Q: What does ML-r²SCAN with HSE06 band edges give for Sᵢ in BaTeO₃ (#11) (at the allowed chemical potentials that minimize its formation energy) (remark: further charges may be stable)?
A: The formation energy with Fermi level in mid gap is 3.6 eV.

Task: estimate the ML-r²SCAN with HSE06 band edges result for Va_Ba in BaP₂ (#14) (at the allowed chemical potentials that minimize its formation energy) (remark: further charges may be stable).
Answer: formation energy with Fermi level in mid gap 1.3 eV

Q: What does an ML model of the study of a defect (r²SCAN, against HSE06's band edges, with one trapped carrier's self-interaction removed) give for Pm_Ga in ordered Ga₀.₁₂₅Al₀.₈₇₅N (#8) (remark: further charges may be stable)?
A: The defect's formation energy in mid-gap, under the growth that favours it is 2.7 eV.

Q: What does ML-r²SCAN with HSE06 band edges give for Ta_Sc in Pb₂ScTaO₆ (#225) (at the allowed chemical potentials that minimize its formation energy) (remark: further charges may be stable)?
A: The formation energy with Fermi level in mid gap is -1.4 eV.

Task: estimate the ML model of the study of a defect (r²SCAN+rVV10, against HSE06's band edges) result for Hᵢ in GeAs₂ (#55) (remark: further charges may be stable).
Answer: defect's formation energy in mid-gap, under the growth that favours it 1.5 eV

Task: estimate the ML-r²SCAN+rVV10 with HSE06 band edges result for N_Te in InTe (#166) (at the allowed chemical potentials that minimize its formation energy) (remark: further charges may be stable).
Answer: formation energy with Fermi level in mid gap 2.2 eV

Task: estimate the ML-r²SCAN with HSE06 band edges result for Va_Se in Cu₂MgGeSe₃S (#8) (at the allowed chemical potentials that minimize its formation energy) (remark: further charges may be stable).
Answer: formation energy with Fermi level in mid gap 1.8 eV

Task: estimate the ML-r²SCAN+rVV10 with HSE06 band edges result for Ge_As in CdAs₂ (#98) (at the allowed chemical potentials that minimize its formation energy) (remark: further charges may be stable).
Answer: formation energy with Fermi level in mid gap 1.1 eV